| crystal | method | remark | formation energy [eV/atom] |
|---|---|---|---|
| amorphous 72.6SiO₂·21La₂O₃·6.4Na₂O | ML-r2SCAN+rVV10 | a learned potential made the glass | -3.3 |